{"formula": "Al10Mn2Y(130)", "sg": "Cmcm", "xc": "ML-r2SCAN", "vacuum work function [eV]": 4.11}
{"formula": "Pm-3m Ti3AlC(100) on Im-3m W(110)", "xc": "ML-r2SCAN+rVV10", "remark": "this method failed a lab check", "work of separation per unit area [J m⁻²]": 4.62}
{"formula": "bilayer VFeTe4", "xc": "ML-r2SCAN+rVV10", "remark": "this method failed a lab check", "separation energy per unit area [J m⁻²]": 0.370}
{"formula": "TiBAg", "sg": "Ima2", "xc": "ML-r2SCAN", "E_f [eV atom⁻¹]": -0.42}
{"formula": "crystalline Mo3VC4–amorphous ZrO2 interface, interfacial oxygen 7 nm⁻²", "xc": "ML-r2SCAN", "remark": "a learned potential made the glass; this method failed a lab check", "metal gate effective work function [eV]": 4.41}
{"formula": "SnSc2C MAX phase(0001)", "xc": "ML-RPBE", "DFT-RPBE adsorption energy E_ads of N [eV]": -1.98}
{"formula": "TaInMg2N4", "sg": "I-42m", "xc": "ML-r2SCAN", "me* [m0]": 0.37}
{"formula": "(Mo,Rb)Ox-inserted amorphous SiO2/HfO2 (inserted cations: 75% Mo, 25% Rb)", "xc": "ML-r2SCAN", "remark": "a learned potential made the glass; this method failed a lab check; the HfO2 is largely crystalline", "threshold voltage shift [V]": -0.929}